Rough figures, taken from calculations and perturbed at random

Compound	Case	Functional	Hopping barrier for long-range diffusion (along [0 0 1]) [eV]
HfO2	Ti_Hf bound to a nearest-neighbour Hf vacancy [-4], monoclinic	approximate r2SCAN	2.42